two-layer HfSnS6 slab by ML-r2SCAN+rVV10 (remark: this method failed a lab check) -> work of adhesion (W_ad) 0.296 J/m²
two-layer Sb2Se2Te slab by ML-r2SCAN+rVV10 (remark: this method failed a lab check) -> work of adhesion (W_ad) 0.310 J/m²
two-layer PdPS slab by ML-r2SCAN+rVV10 (remark: this method failed a lab check) -> work of adhesion (W_ad) 0.440 J/m²
two-layer VRuS4 slab by ML-r2SCAN+rVV10 (remark: this method failed a lab check) -> work of adhesion (W_ad) 0.378 J/m²
bilayer SiAsI by ML-r2SCAN+rVV10 (remark: this method failed a lab check) -> work of adhesion (W_ad) 0.239 J/m²
bilayer CsHg5Cl11 by ML-r2SCAN+rVV10 (remark: this method failed a lab check) -> work of adhesion (W_ad) 0.375 J/m²
two-layer ZnS slab by ML-r2SCAN+rVV10 (remark: this method failed a lab check) -> work of adhesion (W_ad) 0.356 J/m²
two-layer TiNbSe4 slab by ML-r2SCAN+rVV10 (remark: this method failed a lab check) -> work of adhesion (W_ad) 0.356 J/m²
two-layer LaBr3 slab by ML-r2SCAN+rVV10 (remark: this method failed a lab check) -> work of adhesion (W_ad) 0.286 J/m²
two-layer B2S2O9 slab by ML-r2SCAN+rVV10 (remark: this method failed a lab check) -> work of adhesion (W_ad) 0.239 J/m²
bilayer CuVAs2Se6 (space group 148) by ML-r2SCAN+rVV10 (remark: this method failed a lab check) -> work of adhesion (W_ad) 0.309 J/m²
bilayer HfNI (space group 59) by ML-r2SCAN+rVV10 (remark: this method failed a lab check) -> work of adhesion (W_ad) 0.277 J/m²
two-layer SiBi2 slab by ML-r2SCAN+rVV10 (remark: this method failed a lab check) -> work of adhesion (W_ad) 0.350 J/m²
bilayer Ga2FrSe3 by ML-r2SCAN+rVV10 (remark: this method failed a lab check) -> work of adhesion (W_ad) 0.248 J/m²
bilayer Au2S by ML-r2SCAN+rVV10 (remark: this method failed a lab check) -> work of adhesion (W_ad) 0.357 J/m²
two-layer TiOCl slab by ML-r2SCAN+rVV10 (remark: this method failed a lab check) -> work of adhesion (W_ad) 0.223 J/m²